Surrogate-model predictions

* monoclinic HfO2 (P21/c), Cu_Hf-Cu_i complex: ML-estimated HSE06 (remark: shallow levels aren't counted) transition level above valence band (0/-1) 2.66 eV
* α-quartz SiO2, interstitial Li and the Li interstitial side by side: ML-predicted HSE06 stabilization energy of the pair in Li_i(-1) + Li_i(+1) → Li_i–Li_i(0) 2.42 eV
* ZrO2 (P42/nmc), Ta_int(+2), tetragonal: estimated r2SCAN kinetic barrier to long-range diffusion 2.09 eV
* zinc-blende SiC, nearest-neighbour pair of the Cl_Si substitutional defect and Cl at a site normally held by C: ML-estimated HSE06 (remark: shallow levels aren't counted) thermodynamic charge transition level (+2/+1) from the valence band 1.67 eV
* cassiterite (SnO2), nearest-neighbour pair of Al substituting for Sn and Cu substituting for Sn: ML-predicted HSE06 equilibrium binding energy at the valence band's top 0.57 eV
* beta-Ga2O3 (C2/m), Mo on Ga's site next to Zr on Ga's site: ML-HSE06 binding energy (positive if they attract) (Mo_Ga(0) + Zr_Ga(+1) → Mo_Ga–Zr_Ga(+1)) 0.08 eV
* diamond cubic Si (Fd-3m), interstitial Na paired with an extra Si atom between lattice sites at nearest-neighbour distance: estimated HSE06 (remark: shallow levels aren't counted) transition level above valence band (+1/0) 0.64 eV
* hexagonal GaN, Sr on the Ga sublattice adjacent to the Cd-on-Ga substitution: ML-HSE06 binding energy (positive if they attract) (Cd_Ga(0) + Sr_Ga(+1) → Cd_Ga–Sr_Ga(+1)) 0.34 eV
* anatase TiO2, Nb on Ti's site next to Si on O's site: ML-estimated HSE06 binding energy associated with Nb_Ti(+1) + Si_O(+2) → Nb_Ti–Si_O(+3) 0.02 eV
* β-Si3N4 (P63/m), P on Si's site next to interstitial vanadium (V, which isn't a vacancy): ML-HSE binding energy (positive if they attract) (P_Si(+1) + vanadium_i(+1) → P_Si–vanadium_i(+2)) -0.38 eV
* BN (F-43m), substitutional barium on the boron sublattice paired with an extra, interstitial beryllium atom: ML-HSE06 (remark: shallow levels aren't counted) transition level above valence band (+2/+1) 0.52 eV
* HfZrO4 (Pc), Si_Hf substitutional defect directly beside Na on the Zr sublattice, an ordered alloy: ML-estimated HSE06 binding energy for all-neutral constituents 1.39 eV